A machine-learned model estimated all of the following values to approximate the stated functional; they are not calculations or measurements. Some random noise has been added.

Note on the first-neighbour pair formed by Cu at an interstitial site and the Y_Si substitutional defect in SiGe: complex binding energy (sum of the two neutral formation energies minus that of the neutral pair) with ML-HSE06 is about 2.5 eV.
The value we adopt for the ML-HSE06 pair binding strength (energy by which the neutral pair lies below its separate neutral constituents) of a single Fe atom replacing Si directly beside a substitutional Ti atom in Si (Fd-3m) is about 1.9 eV.
For Fe at an interstitial site directly beside the Hf interstitial in SiGe, ordered as zinc blende (the real alloy is random), we find the ML-HSE06 neutral binding energy (referenced to the two isolated neutral defects, positive if pairing is favoured) to be about 1.6 eV.
Applied to a vacancy decorated with two N and one Mg on adjacent substitutional sites in Ge, ML-HSE06 gives the cluster binding energy (isolated neutral vacancy and dopants minus the neutral cluster) as 4.5 eV.
This section concerns the 1NN complex of a vacancy left by a missing Si atom with interstitial Hf in silicon, whose binding energy (neutral pair relative to its separate neutral parts, positive if bound) in ML-HSE06 is about 2.9 eV.
The defect-pair binding energy (all species neutral, positive for attraction) for SiGe (F-43m) with the Ge vacancy sitting right next to the Ag_Ge substitutional defect, according to ML-HSE06, is about 2.1 eV.
The value we adopt for the ML-HSE06 neutral-state binding energy of a complex of one Cr atom in place of a host Ge atom and an extra Cu atom between lattice sites at nearest-neighbour separation in SiGe (F-43m) is 2.49 eV.
The predicted total association energy (energy released when the vacancy and all dopants come together, all species neutral) for a vacancy with two Be and two Mg on neighbouring lattice sites in Si (Fd-3m), using ML-HSE06, is 5.6 eV.
For reference, the ML-HSE06 binding energy (drop in energy from two distant neutral defects to one neutral pair) for the first-neighbour pair formed by the Re-on-Si substitution and a single Se atom replacing Ge in SiGe is 1.9 eV.
Method: ML-HSE06; property: sequential binding energy (energy with which the preformed neutral cluster holds one further neutral interstitial); structure: a monovacancy with one B substituted in its first shell in silicon with interstitial Sc attached; value: about 4.08 eV.
The ML-HSE06 prediction for the complex binding energy (sum of the two neutral formation energies minus that of the neutral pair) of a complex of the Sr_Si substitutional defect and an extra Cr atom between lattice sites at nearest-neighbour separation in silicon is 2.3 eV.
Next is interstitial Hf trapped by a complex of one vacancy and one In on adjoining lattice sites in Ge (Fd-3m) (remark: all defects neutral), where ML-HSE06 puts the binding energy of the added interstitial at about 2.81 eV.
The pair binding energy for the first-neighbour pair formed by the Si_Ge substitutional defect and La at a site normally held by Ge in Ge (remark: all defects neutral), according to ML-HSE06, is 0.4 eV.
We consider a vacancy whose nearest neighbours include two Sb and two C in Si (Fd-3m), for which the ML-HSE06 full dissociation energy (cost of separating the cluster into a vacancy and individual dopants, all neutral) is 4.4 eV.
Estimated binding energy (neutral pair relative to its separate neutral parts, positive if bound) for substitutional Pt on the Si site and Pt at a site normally held by Si side by side in Si (Fd-3m) (ML-HSE06): 0.12 eV.
At the ML-HSE06 level, the trapping energy (energy released when the neutral cluster binds one more neutral interstitial) for the N interstitial added to the Se3V complex in Ge (Fd-3m) is 1.2 eV.
With the ML-HSE06 functional, the association energy (energy released on pairing, with all species neutral) for Te at a site normally held by Ge immediately neighbouring Se on the Ge sublattice in germanium works out to 1.7 eV.
In this work, the defect-defect binding energy for La substituting for Si and the Au-on-Si substitution side by side in Si (Fd-3m) (remark: all defects neutral) at the ML-HSE06 level is 1.5 eV.
